Rough figures, taken from calculations and perturbed at random

Formula  Space group  System  Method  Remark  Result
zinc-blende InP  F-43m  Be on In's site next to Si on In's site  approximate DFT-HSE06  -  E_bind for (Be_In–Si_In)^0 from Be_In^1- + Si_In^1+ (> 0 is attractive) 0.44 eV
C  Fd-3m  As on C's site next to Si on C's site  approximate DFT-HSE06  -  E_bind for neutral defects (> 0 is attractive) -1.59 eV
α-Al2O3  R-3c  Zr_Al-N_O complex  approximate DFT-HSE06  N_O–Zr_Al(+4) may not be converged; the host may rearrange around N_O–Zr_Al(+4)  E_bind for (N_O–Zr_Al)^4+ from N_O^3+ + Zr_Al^1+ (> 0 is attractive) -0.14 eV
diamond cubic Si  Fd-3m  N on Si's site next to Pt on Si's site  approximate DFT-HSE06  -  E_bind for neutral defects (> 0 is attractive) 1.45 eV
beta-Ga2O3  C2/m  V_O-Zr_Ga complex  approximate DFT-HSE06  -  E_bind for (Zr_Ga–V_O)^1+ from Zr_Ga^1+ + V_O^0 (> 0 is attractive) -0.54 eV
molybdenite (MoS2)  P63/mmc  Se_S-N_S complex  approximate DFT-HSE06  -  E_bind for (N_S–Se_S)^0 from N_S^0 + Se_S^0 (> 0 is attractive) 0.36 eV
zinc blende SiGe  F-43m  H_i-Sn_Ge complex, an ordered alloy  approximate DFT-HSE06  Sn_Ge(0) can rearrange into a lower defect  E_bind for Fermi level at the conduction band minimum (> 0 is attractive) -0.41 eV
2H-WSe2  -  V_W-Nb_W complex  approximate DFT-HSE06  -  E_bind for (Nb_W–V_W)^2- from Nb_W^1- + V_W^1- (> 0 is attractive) 0.02 eV
zircon (ZrSiO4)  -  V_Si-P_Si complex  approximate DFT-HSE06  P_Si–v_Si can rearrange into a lower defect; v_Si(0) can rearrange into a lower defect; the host may rearrange around v_Si(0); v_Si can rearrange into a lower defect  E_bind for neutral defects (> 0 is attractive) 3.52 eV
GaAs  -  Si_As-Mg_Ga complex  approximate DFT-HSE06  -  E_bind for Fermi level in the middle of the gap (> 0 is attractive) -0.73 eV
tetragonal SrTiO3  -  La_Sr-La_Sr complex  approximate DFT-HSE06  sensitive to the host's soft mode; the perfect host can distort, which the reference lacks  E_bind for (La_Sr–La_Sr)^2+ from La_Sr^1+ + La_Sr^1+ (> 0 is attractive) 0.42 eV
ZnO  -  Na_Zn-In_Zn complex  approximate DFT-HSE06  a level of Na_Zn may be missing  E_bind for Fermi level at the conduction band minimum (> 0 is attractive) 0.56 eV
monoclinic HfO2  P21/c  Zr_Hf-Sn_Hf complex  approximate DFT-HSE06  -  E_bind for (Sn_Hf–Zr_Hf)^2- from Sn_Hf^2- + Zr_Hf^0 (> 0 is attractive) 0.67 eV
beta-Si3N4  -  Si_N-Al_Si complex  approximate DFT-HSE06  -  E_bind for (Al_Si–Si_N)^2+ from Al_Si^0 + Si_N^2+ (> 0 is attractive) 2.38 eV
rutile SnO2  P42/mnm  F on O's site next to Ga on Sn's site  approximate DFT-HSE06  -  E_bind for (F_O–Ga_Sn)^0 from F_O^1+ + Ga_Sn^1- (> 0 is attractive) 1.27 eV
alpha-quartz SiO2  -  Ga_Si-C_O complex  approximate DFT-HSE06  C_O–Ga_Si(+1) has rearranged away from the named sites; C_O–Ga_Si can rearrange into a lower defect  E_bind for (C_O–Ga_Si)^1+ from C_O^2+ + Ga_Si^1- (> 0 is attractive) 4.11 eV